Estimates for ideal, clean interfaces

Formula, Method, Remark, Work of separation [J/m²]
D88 Ti₅Si₃(101̄0) on top of hexagonal WB₂(0001), ML-estimated r²SCAN+rVV10, -, 5.34
P63/mmc AuSn(10-11) on Fm-3m Co2MnSn(100), ML-estimated r²SCAN+rVV10, -, 2.89
I4/mcm Cr5B3(112) on P4/nmm CuMnAs(100), ML-estimated r²SCAN+rVV10, -, 4.06
orthorhombic AlGaN₂(010) [wurtzite (10-10)] on top of cubic antiperovskite K₃AuO(110), ML-estimated r²SCAN+rVV10, -, 0.61
hexagonal Cd(0001) on top of cubic Na₂S(110), ML-estimated r²SCAN+rVV10, this method failed a lab check: work of separation, 0.5
cubic TaIr₃(100) on top of tetragonal Hf₃Te₂(001), ML-estimated r²SCAN+rVV10, -, 1.76
trigonal PtSe₂(0001) on top of L12 Ni₃Si(111), ML-estimated r²SCAN+rVV10, -, 1.42
F-43m CdS(110) on C2/c Li3TaO4(001), ML-estimated r²SCAN+rVV10, -, 0.56
trigonal Ag₂BaS₂(0001) on top of trigonal Li₂CeP₂(0001), ML-estimated r²SCAN+rVV10, -, 1.38
hexagonal Ru(0001) on top of tetragonal SrWO₄(112), ML-estimated r²SCAN+rVV10, this method failed a lab check: work of separation, 1.01
WC-type ZrTe(112̄0) on top of tetragonal FePt(001), ML-estimated r²SCAN+rVV10, -, 2.8
cubic Laves phase LuIr₂(110) on top of monoclinic Cu₂GeS₃(010), ML-estimated r²SCAN+rVV10, this method failed a lab check: work of separation, 2.74
body-centered cubic K(100) on top of orthorhombic K₂Se₃(010), ML-estimated r²SCAN+rVV10, this method failed a lab check: work of separation, 1.36
cubic YbHg(111) on top of cubic LaRh₂(111), ML-estimated r²SCAN+rVV10, -, 2.47
CsCl-type ErMg(111) on top of rhombohedral RbTmS₂(101̄4), ML-estimated r²SCAN+rVV10, this method failed a lab check: work of separation, 1.43
cubic LaPd₃(111) on top of hexagonal SrAg₅(0001), ML-estimated r²SCAN+rVV10, -, 2.19